ML estimates for known or invented materials.

Mg₀.₃₇₅Cd₀.₀₆₂₅Zn₀.₅₆₂₅O/AlGaN (75% Al) heterostructure, coherently strained to (0001)-oriented GaN by ML-HSE06 + SOC (remark: this method failed a lab check) => hole barrier from Mg₀.₃₇₅Cd₀.₀₆₂₅Zn₀.₅₆₂₅O into Al₀.₇₅Ga₀.₂₅N 0.2 eV
Al₀.₈₇₅Ga₀.₁₂₅As₀.₆₂₅P₀.₃₇₅/AlAsP (56.25% P) heterostructure, coherently strained to (001)-oriented In₀.₈₇₅Al₀.₁₂₅P by ML-HSE06 + SOC (remark: this method failed a lab check) => hole barrier from Al₀.₈₇₅Ga₀.₁₂₅As₀.₆₂₅P₀.₃₇₅ into AlAs₀.₄₃₇₅P₀.₅₆₂₅ 0.1 eV
InP/GaAsSb (62.5% Sb) heterostructure, coherently strained to (001)-oriented In₀.₅₆₂₅Ga₀.₄₃₇₅P by ML-HSE06 + SOC (remark: this method failed a lab check) => hole barrier from InP into GaAs₀.₃₇₅Sb₀.₆₂₅ -1.1 eV
GaAs/In0.125Ga0.875As0.6875Sb0.3125 on GaP(001) by ML-HSE06 + SOC (remark: this method failed a lab check) => hole barrier from GaAs into In₀.₁₂₅Ga₀.₈₇₅As₀.₆₈₇₅Sb₀.₃₁₂₅ -0.6 eV
InAlP (31.25% In)/In₀.₂₅Al₀.₇₅As₀.₃₇₅P₀.₆₂₅ heterostructure, coherently strained to (001)-oriented InP by ML-HSE06 + SOC (remark: this method failed a lab check) => hole barrier from In₀.₃₁₂₅Al₀.₆₈₇₅P into In₀.₂₅Al₀.₇₅As₀.₃₇₅P₀.₆₂₅ -0.1 eV
Hg0.6875Cd0.3125S0.8125Se0.1875/ZnSe0.625Te0.375 on In0.375Al0.625As(001) by ML-HSE06 + SOC (remark: this method failed a lab check) => hole barrier from Hg₀.₆₈₇₅Cd₀.₃₁₂₅S₀.₈₁₂₅Se₀.₁₈₇₅ into ZnSe₀.₆₂₅Te₀.₃₇₅ -0.4 eV
Al₀.₁₈₇₅Ga₀.₈₁₂₅As₀.₈₁₂₅P₀.₁₈₇₅/HgMgS (12.5% Hg) heterostructure, coherently strained to (110)-oriented InP by ML-HSE06 + SOC (remark: this method failed a lab check) => hole barrier from Al₀.₁₈₇₅Ga₀.₈₁₂₅As₀.₈₁₂₅P₀.₁₈₇₅ into Hg₀.₁₂₅Mg₀.₈₇₅S 1.9 eV
InGaP (43.75% In)/MgS heterostructure, coherently strained to (001)-oriented GaP by ML-HSE06 + SOC (remark: this method failed a lab check) => hole barrier from In₀.₄₃₇₅Ga₀.₅₆₂₅P into MgS 2.1 eV
In0.5Ga0.5As0.5625P0.4375/AlAs0.875P0.125 on GaAs(001) by ML-HSE06 + SOC (remark: this method failed a lab check) => hole barrier from In₀.₅Ga₀.₅As₀.₅₆₂₅P₀.₄₃₇₅ into AlAs₀.₈₇₅P₀.₁₂₅ 0.5 eV
In0.5Ga0.5P/Al0.625Ga0.375As0.8125P0.1875 on GaAs(110) by ML-HSE06 + SOC (remark: this method failed a lab check) => hole barrier from In₀.₅Ga₀.₅P into Al₀.₆₂₅Ga₀.₃₇₅As₀.₈₁₂₅P₀.₁₈₇₅ -0.1 eV
In0.5625Ga0.4375As/InSb on GaSb(001) by ML-HSE06 + SOC (remark: this method failed a lab check) => hole barrier from In₀.₅₆₂₅Ga₀.₄₃₇₅As into InSb -0.7 eV
In₀.₅₆₂₅Al₀.₁₈₇₅Ga₀.₂₅As₀.₉₃₇₅P₀.₀₆₂₅/In₀.₃₇₅Ga₀.₆₂₅As₀.₈₁₂₅Sb₀.₁₈₇₅ heterostructure, coherently strained to (001)-oriented InP by ML-HSE06 + SOC (remark: this method failed a lab check) => hole barrier from In₀.₅₆₂₅Al₀.₁₈₇₅Ga₀.₂₅As₀.₉₃₇₅P₀.₀₆₂₅ into In₀.₃₇₅Ga₀.₆₂₅As₀.₈₁₂₅Sb₀.₁₈₇₅ -0.3 eV
InGaAs (37.5% In)/InAlP (81.25% In) heterostructure, coherently strained to (110)-oriented AlSb by ML-HSE06 + SOC (remark: this method failed a lab check) => hole barrier from In₀.₃₇₅Ga₀.₆₂₅As into In₀.₈₁₂₅Al₀.₁₈₇₅P 0.4 eV
InGaSb (25% In)/In₀.₂₅Al₀.₄₃₇₅Ga₀.₃₁₂₅Sb heterostructure, coherently strained to (001)-oriented InP by ML-HSE06 + SOC (remark: this method failed a lab check) => hole barrier from In₀.₂₅Ga₀.₇₅Sb into In₀.₂₅Al₀.₄₃₇₅Ga₀.₃₁₂₅Sb 0.2 eV
In₀.₀₆₂₅Al₀.₃₁₂₅Ga₀.₆₂₅As/In₀.₈₇₅Ga₀.₁₂₅As₀.₄₃₇₅P₀.₅₆₂₅ heterostructure, coherently strained to (001)-oriented InP by ML-HSE06 + SOC (remark: this method failed a lab check) => hole barrier from In₀.₀₆₂₅Al₀.₃₁₂₅Ga₀.₆₂₅As into In₀.₈₇₅Ga₀.₁₂₅As₀.₄₃₇₅P₀.₅₆₂₅ 0.2 eV
GaAsP (62.5% P)/InAlP (87.5% In) heterostructure, coherently strained to (001)-oriented GaAs by ML-HSE06 + SOC (remark: this method failed a lab check) => hole barrier from GaAs₀.₃₇₅P₀.₆₂₅ into In₀.₈₇₅Al₀.₁₂₅P 0.2 eV
In0.3125Al0.3125Ga0.375As0.25Sb0.75/Al0.75Ga0.25Sb on InAs0.5P0.5(001) by ML-HSE06 + SOC (remark: this method failed a lab check) => hole barrier from In₀.₃₁₂₅Al₀.₃₁₂₅Ga₀.₃₇₅As₀.₂₅Sb₀.₇₅ into Al₀.₇₅Ga₀.₂₅Sb 0.1 eV
SiGe (18.75% Ge)/MgSSe (31.25% Se) heterostructure, coherently strained to (001)-oriented Si₀.₂₅Ge₀.₇₅ by ML-HSE06 + SOC (remark: this method failed a lab check) => hole barrier from Si₀.₈₁₂₅Ge₀.₁₈₇₅ into MgS₀.₆₈₇₅Se₀.₃₁₂₅ 2.1 eV
InAlSb (12.5% In)/AlAsSb (50% Sb) heterostructure, coherently strained to (110)-oriented InAs by ML-HSE06 + SOC (remark: this method failed a lab check) => hole barrier from In₀.₁₂₅Al₀.₈₇₅Sb into AlAs₀.₅Sb₀.₅ 0.4 eV
InAlAs (62.5% In)/In₀.₄₃₇₅Al₀.₅Ga₀.₀₆₂₅As₀.₆₈₇₅P₀.₃₁₂₅ heterostructure, coherently strained to (110)-oriented Ge by ML-HSE06 + SOC (remark: this method failed a lab check) => hole barrier from In₀.₆₂₅Al₀.₃₇₅As into In₀.₄₃₇₅Al₀.₅Ga₀.₀₆₂₅As₀.₆₈₇₅P₀.₃₁₂₅ 0.3 eV
InGaSb (18.75% In)/InGaAs (62.5% In) heterostructure, coherently strained to (001)-oriented InP by ML-HSE06 + SOC (remark: this method failed a lab check) => hole barrier from In₀.₁₈₇₅Ga₀.₈₁₂₅Sb into In₀.₆₂₅Ga₀.₃₇₅As 0.9 eV
In₀.₇₅Al₀.₂₅As₀.₅P₀.₅/AlGaAs (25% Al) heterostructure, coherently strained to (001)-oriented GaAs by ML-HSE06 + SOC (remark: this method failed a lab check) => hole barrier from In₀.₇₅Al₀.₂₅As₀.₅P₀.₅ into Al₀.₂₅Ga₀.₇₅As 0.0 eV
In₀.₆₈₇₅Al₀.₂₅Ga₀.₀₆₂₅P/AlAsP (75% P) heterostructure, coherently strained to (001)-oriented InP by ML-HSE06 + SOC (remark: this method failed a lab check) => hole barrier from In₀.₆₈₇₅Al₀.₂₅Ga₀.₀₆₂₅P into AlAs₀.₂₅P₀.₇₅ 0.0 eV
Si/Al₀.₁₂₅Ga₀.₈₇₅As₀.₂₅P₀.₅Sb₀.₂₅ heterostructure, coherently strained to (001)-oriented Si₀.₅Ge₀.₅ by ML-HSE06 + SOC (remark: this method failed a lab check) => hole barrier from Si into Al₀.₁₂₅Ga₀.₈₇₅As₀.₂₅P₀.₅Sb₀.₂₅ -0.4 eV